Estimates from a network trained on simulations for possibly hypothetical materials (not first-principles results).

Calculations on an Er antisite on the S site (Er_S) in ErAgS2 (erbium silver sulfide) (space group I4_1md) with ML-r2SCAN with HSE06 band edges (remark: further charges may be stable; 4f levels left out) yield an acceptor ionization energy (-1/0) of 1.7 eV. Calculations on VS3Se9 (space group Cc) with ML-r2SCAN+U yield an estimated band gap of 0.7 eV. Calculations on the dilute limit of Zn doping in W (space group Pm-3n) with ML-DFT (r2SCAN) yield a solution enthalpy referenced to the pure solute element of 1.0 eV. Calculations on non-crystalline Ga18Te66Se16 with ML-r2SCAN with HSE06's shift (remark: a learned potential made the glass; this method failed a lab check) yield an estimated Eg (Tauc) of 0.7 eV. With ML-DFT (r2SCAN), we obtain for Ca2Al4Zn2GaAu7 (space group Cmmm) an ωp of 5.5 eV. Calculations on a vanadium substitutional on Hf in Sr6HfO8 (strontium hafnium oxide) (space group P23) with ML-DD-RSH-CAM (remark: further charges may be stable) yield an ε(0/+1) − Ev of 2.6 eV. With ML-DFT (r2SCAN), we obtain for Mo6AgV3KS10 (space group Cm) a shear modulus of 31 GPa. Calculations on a neutral S vacancy in MnPdS4 (space group Imma) (S-rich) with ML-hybrid DFT (HSE06) yield an energy of formation of 1.3 eV.